Estimates, from a fitted model

For each compound: ML-estimated linear expansion coefficient [×10⁻⁶ K⁻¹]; ML-estimated total thermal conductivity [W/(m K)]
Nd2Ge2O7: 8.2 2.2
Fe$_{2.01}$SiO$_{4.69}$Cl$_{1.31}$H$_{0.43}$ [#62]: 9.2 4.7
SrEu$_{4}$Cu$_{3}$O$_{10}$: 10.6 3.5
Ce$_{3}$SbO$_{7}$: 10.1 1.9
Hf5S4: 9.0 10
Mg$_{3}$Ge$_{3}$B$_{2}$S$_{12}$: 10.2 1.7
GeRu2: 10.0 7.3
Nb$_{2}$VC: 6.8 31
ScFeSi: 11.3 6.9
Eu$_{2}$Mn$_{3}$O$_{6}$: 9.9 3.6
TaCrTeO$_{6}$: 6.1 2.8
KScSiO$_{4}$: 9.7 3.3
Na$_{3}$BAs$_{2}$: 27.6 2.2
CdSi2: 10.5 18
Pb$_{1.18}$Ca$_{0.001}$Ba$_{0.819}$O$_{3}$: 10.6 2.0
MgFe$_{2}$Mn$_{2}$: 16.3 10
In$_{4}$SiC$_{4}$: 9.5 6.9
Ir0.27Re0.73: 5.6 47
Yb0.003Y0.778Lu0.219Ta0.4V0.6O4: 5.1 4.9